Calculated results with some random noise added

A fluorine atom occupying an oxygen site in HfZrO4 [Pc] (an ordered alloy) was studied in approximate HSE06, where its ε(+1/0) above the valence band maximum equals 5.45 eV.
Within approximate HSE06, a Cl_O substitution paired with Ga at an Al site in α-Al2O3 [R-3c] is found to have a transition level above valence band (+2/+1) of 0.29 eV.
Within approximate HSE06, Ti at a site normally held by Zr as a nearest neighbour of an empty O lattice site in monoclinic ZrO2 [P21/c] is found to have a +3/+2 ionization level above the VBM of 0.2 eV.
Within approximate HSE06, S on N's site next to Zr on Al's site in 2H-AlN is found to have a +1/0 level, VBM-referenced of 4.15 eV.
S on the C site beside P on the Si site in 4H-SiC was studied in approximate HSE06, where its position of the +2/+1 level above the VBM equals 1.63 eV.
S substituting for As paired with an In vacancy in In0.5Ga0.5As, with In and Ga in alternate (001) planes (the real alloy is mostly random) was studied in approximate HSE06, where its energy of the 0/-1 transition above the valence band top equals -0.07 eV.
Al on Zn's site next to a vacancy of Zn in wurtzite ZnO was studied in approximate HSE06, where its 0/-1 ionization level above the VBM equals 0.81 eV.
The Be_Ga-V_N complex in wurtzite GaN was studied in approximate HSE06, where its thermodynamic +2/0 level above the valence band equals 0.56 eV.
The nearest-neighbour configuration of C on the O sublattice and a single C atom replacing Si in alpha-quartz SiO2 was studied in approximate HSE06, where its +2/+1 charge-state transition energy above the VBM equals 2.07 eV.
Within approximate HSE06, an O interstitial in β-Si3N4 [P63/m] is found to have a +1/0 ionization level above the VBM of -0.38 eV.
Within approximate HSE06, an O interstitial beside a S atom occupying an O site in monoclinic HfO2 (remark: S_O–O_i(+6) has rearranged away from the named sites; S_O–O_i(+6) may not be converged; S_O–O_i(+4) has rearranged away from the named sites) is found to have a transition level above valence band (+6/+4) of 0.86 eV.
Within approximate HSE06, a complex of a Sn atom occupying a C site and a C_i interstitial in C [Fd-3m] (remark: Sn_C–C_i(0) may not be converged; Sn_C–C_i(-1) may not be converged) is found to have a thermodynamic charge transition level (0/-1) from the valence band of 3.07 eV.